formula  symmetry  case  functional  remark  result
amorphous Te47Ge30In23  -  -  ML-r²SCAN  a learned potential made the glass  static dielectric constant 28.2
C14H8I2N4  P2_1/c  temp. 300 K  ML-r²SCAN  -  k_L (no isotope scattering) 1.59 W/(m K)
SiO2 with a Zr3Ni overlayer  -  -  ML-r²SCAN  a learned potential made the glass  work of adhesion W_ad for rigid separation 2.88 J/m²
amorphous ZnO-SnO2-WO3 (molar ratio 52:40:8)  -  -  ML-r2SCAN+rVV10  a learned potential made the glass  elastic modulus (E) 106 GPa
Ir(100) deposited on La2Hf2O7(110)  -  -  ML-r2SCAN+rVV10 with HSE06 band edges  this method failed a lab check  electron injection barrier 2.89 eV
Sb2B4O5F8  P1  -  ML-HSE06  -  estimated band gap 6.37 eV
Ag1 S5 Sc1 Zn3  P1  Ag-on-Zn antisite (Ag_Zn), under the most favorable growth conditions for the defect  ML-r2SCAN with HSE06 band edges  further charges may be stable  defect formation enthalpy with the Fermi energy at midgap -0.11 eV
Bi1 Mo6 Na3 Se9 Sr1  P2_13  Na_Bi + Bi_Na antisite pair, charge: 0  ML-r2SCAN+rVV10  -  site-exchange energy for two neighboring atoms 1.32 eV
NaTaOCl4  C2  -  ML-r2SCAN+rVV10  -  effective mass of holes 3.12 m0
Au2 Bi1 Sr5  I4/mcm  -  ML-r²SCAN  -  shear modulus 14.4 GPa
HfO2 in contact with Ga2AsP  -  -  ML-r2SCAN with hybrid band edges  a learned potential made the glass; this method failed a lab check  ΔE_c (HfO2 relative to Ga2AsP) 1.68 eV
solid solution of zinc in rhodium at a temperature of 700 K  -  -  ML-r²SCAN  -  free energy of solute segregation to grain boundaries -0.24 eV
La2 N6 P2 Ti1 (12-32) surface  R-3m  -  ML-r²SCAN  -  ionization potential (IP) 4.10 eV
Ba6 Ca7 Sb2 Sn7 Te17  C2/c  -  ML-HSE06  -  estimated band gap 1.00 eV
amorphous S43W26Sn24Ga7 oxide  -  -  ML-r²SCAN  a learned potential made the glass  static dielectric constant 8.3
Zn(BF4)2  C2/c  -  ML-r2SCAN+rVV10  -  effective mass of holes 16.9 m0
Mg5 O18 P2 Ti4  C222_1  -  ML-r²SCAN  -  CBM effective mass 5.4 m0
LaCuO2(01-12) on a CaNb2O4(100) substrate  -  -  ML-r2SCAN+rVV10 with HSE06 band edges  -  ΔE_v (LaCuO2 relative to CaNb2O4) -2.41 eV
Be3 Cu4 O20 S1 Si5 Sn4  P-43n  temp. 300 K  ML-r²SCAN  -  k_L (no isotope scattering) 1.74 W/(m K)
film of KDyS2(0001) on InSiTe3(0001)  -  -  ML-r2SCAN+rVV10  this method failed a lab check  work of separation 0.28 J/m²
Cd2Bi3SbS7O6  P-1  at 300 K  ML-r²SCAN  -  k_L (no isotope scattering) 0.84 W/(m K)
F5 Ru1 Tl1  C2/c  -  ML-r²SCAN  -  estimated band gap 0.75 eV
CaLa3Co8P8  P4/mmm  Ca migration by the interstitial mechanism, charge: 2, path: the easiest  ML-r2SCAN+rVV10 on a learned potential's paths  -  barrier height for migration 0.76 eV
film of MgAg on ZnO(0001)  -  -  ML-r²SCAN  -  interface energy -2.84 J/m²
1L-GaS/Pt(100) interface  -  -  ML-r2SCAN+rVV10 with HSE06 band edges  this method failed a lab check  electron injection barrier 1.11 eV
Ge/Si0.6875Ge0.25Sn0.0625 on Si0.21875Ge0.78125(001)  -  -  ML-HSE06 with spin–orbit coupling  this method failed a lab check  ΔE_v (Ge relative to Si0.6875Ge0.25Sn0.0625) 0.46 eV
Ge1 Li6 S2 Sb1 (109) surface  I4/mmm  -  ML-r²SCAN  -  electron work function 3.28 eV
ZnS0.9375Se0.0625/ZnS on ZnS0.9375Se0.0625(001)  -  -  ML-HSE06 with spin–orbit coupling  this method failed a lab check  ΔE_v (ZnS0.9375Se0.0625 relative to ZnS) 0.09 eV
amorphous Bi2O3-TeO2 (molar ratio 85.2:14.8)  -  -  ML-r2SCAN with HSE06's shift  a learned potential made the glass; this method failed a lab check  estimated optical band gap (Tauc) 3.03 eV
Cs2 F6 Na1 Y1  Fm-3m  -  ML-r²SCAN  -  CBM effective mass 0.48 m0
film of Yb3Ge5 on GaN(000-1)  -  -  ML-r²SCAN  -  interface energy 1.50 J/m²
Hg1 Pd1 Rb2 S4 (10-1) surface  C2  -  ML-r²SCAN  -  surface energy σ 0.18 J/m²